Estimates, from a fitted model

compound | ML-estimated work function [eV]
Zn-Au compound Zn2Au: 4.37
Nb-Ta compound Nb0.6Ta0.4: 4.29
vanadium niobium germanide (V0.9Nb0.1Ge2): 4.66
iridium germanide (Ir5Ge2) (P6_3cm, hexagonal): 5.06
F3HMn6N4 (P2_12_12_1, orthorhombic): 4.20
Zn2O: 4.63
GeSb: 4.83
Cu5PbS7Se2Sn3: 5.32
Yb-Ca-Pd-Al compound Yb0.62Ca0.38Pd2Al3: 3.80
palladium manganese telluride (Pd0.03Mn0.97Te) (P6_3/mmc, hexagonal): 4.58
CH5N2GeBr3: 5.03
Nb-Hg compound NbHg2: 4.52
Ga-Sn-Au compound GaSnAu (R-3m, rhombohedral): 4.39
CeNb2Te2O11: 5.12
copper aluminum sulfide (Cu3AlS3): 5.15
zirconium rhodium carbide (ZrRh0.455C0.455): 3.57